# ML estimates for known or invented materials (not simulated directly)

Q: What does ML-r2SCAN with hybrid band edges give for 4H-SiC covered by Lu0.8Hf0.2O1.6 (remark: a learned potential made the glass; this method failed a lab check)?
A: The electron tunneling barrier is 0.2 eV.

Q: What does ML-r2SCAN with hybrid band edges give for GaN covered by Si0.8Al0.2O1.38N0.35 (remark: a learned potential made the glass; this method failed a lab check)?
A: The electron tunneling barrier is 3.5 eV.

Task: estimate the ML-r2SCAN with hybrid band edges result for GaN covered by Al0.7Ti0.3ON0.43 (remark: a learned potential made the glass; this method failed a lab check).
Answer: electron tunneling barrier 1.1 eV

Task: estimate the ML-r2SCAN with hybrid band edges result for GaN covered by Al0.9Nd0.1O1.5 (remark: a learned potential made the glass; this method failed a lab check; 4f levels left out).
Answer: electron tunneling barrier 2.5 eV

Task: estimate the ML-r2SCAN with hybrid band edges result for 4H-SiC covered by Ti0.8Si0.2O1.71N0.19 (remark: a learned potential made the glass; this method failed a lab check).
Answer: electron tunneling barrier -0.2 eV

Task: estimate the ML-r2SCAN with hybrid band edges result for amorphous B2Sn2O7 on GaN (remark: a learned potential made the glass; this method failed a lab check).
Answer: electron tunneling barrier 0.2 eV

Q: What does ML-r2SCAN with hybrid band edges give for GaN covered by CoO2 (remark: a learned potential made the glass; this method failed a lab check)?
A: The electron tunneling barrier is 0.7 eV.

Q: What does ML-r2SCAN with hybrid band edges give for Si covered by Al0.9Nd0.1O0.91N0.39 (remark: a learned potential made the glass; this method failed a lab check; 4f levels left out)?
A: The electron tunneling barrier is 1.3 eV.

Task: estimate the ML-r2SCAN with hybrid band edges result for 4H-SiC covered by Ti0.6Sr0.4O1.6 (remark: a learned potential made the glass; this method failed a lab check).
Answer: electron tunneling barrier -0.1 eV

Task: estimate the ML-r2SCAN with hybrid band edges result for MoTe2 monolayer covered by Si0.7Y0.3O1.85 (remark: a learned potential made the glass; this method failed a lab check).
Answer: electron tunneling barrier 2.2 eV

Q: What does ML-r2SCAN with hybrid band edges give for amorphous Si0.7Al0.3O1.35N0.34 on monolayer MoS2 (remark: a learned potential made the glass; this method failed a lab check)?
A: The electron tunneling barrier is 2.6 eV.

Q: What does ML-r2SCAN with hybrid band edges give for WS2 monolayer covered by Al0.5Ta0.5O1.71N0.19 (remark: a learned potential made the glass; this method failed a lab check)?
A: The electron tunneling barrier is 1.0 eV.